Compound  Space group  Case  Functional  Remark  Result
cubic GaSb(100)/ScNbO$_{4}$(001) [P2$_{1}$/c]  -  -  ML-r2SCAN+rVV10  this method failed a lab check  work of separation 0.7 J/m^2
Be$_{27}$PoS$_{26}$(110) surface  F-43m  -  ML-r²SCAN  -  surface energy γ 0.6 J/m^2
Ca₂Cu(OH)₆  C222₁, #20  -  ML-HSE06, on the structure from r2SCAN+U  -  ε$_{∞}$ 2.9
VPt$_{2}$ contact to GaP(110)  -  -  ML-r2SCAN with HSE06 band edges  this method failed a lab check  Φ$_{Bn}$ 1.3 eV
β-Al$_{1.25}$In$_{0.5}$Ga$_{0.25}$O$_{3}$/β-Al$_{1.5}$Ga$_{0.5}$O$_{3}$, coherently strained to (001)-oriented β-Ga$_{2}$O$_{3}$  -  -  an ML model of a dielectric-dependent hybrid + spin-orbit coupling  this method failed a lab check  conduction-band offset (β-Al$_{1.5}$Ga$_{0.5}$O$_{3}$ minus β-Al$_{1.25}$In$_{0.5}$Ga$_{0.25}$O$_{3}$) 0.8 eV
NaMg$_{3}$Pt$_{2}$Ga$_{2}$(0001) surface  P3m1  -  ML-RPBE  -  adsorption energy of atomic nitrogen at the GGA-RPBE level 0.9 eV
β-Al$_{0.25}$In$_{0.5}$Ga$_{1.25}$O$_{3}$/β-Ga$_{2}$O$_{3}$, coherently strained to (−201)-oriented β-Al$_{0.75}$Ga$_{1.25}$O$_{3}$  -  -  an ML model of a dielectric-dependent hybrid + spin-orbit coupling  this method failed a lab check  valence-band offset (β-Al$_{0.25}$In$_{0.5}$Ga$_{1.25}$O$_{3}$ minus β-Ga$_{2}$O$_{3}$) 0.4 eV
Ba$_{3}$NaAl$_{7}$SiS$_{13}$  Cm  -  ML-r²SCAN  -  bulk modulus K 38 GPa
Li4MoO5  C2/m  (100) surface  ML-r²SCAN  -  surface energy γ 0.6 J/m^2
Pb$_{2}$Sn$_{4}$O$_{9}$F$_{2}$(110) surface  C2/m  from the bulk band edges  ML-HSE  -  IP 7.0 eV
P4/mmm PdHg(110) on Fm-3m KCl(100)  -  -  ML-r2SCAN+rVV10  this method failed a lab check  work of separation 0.4 J/m^2
Sc(0001) on top of baryte-structured BaSO$_{4}$(001)  -  -  ML-r2SCAN+rVV10 with HSE06 band edges  -  Φ$_{Bn}$ 2.2 eV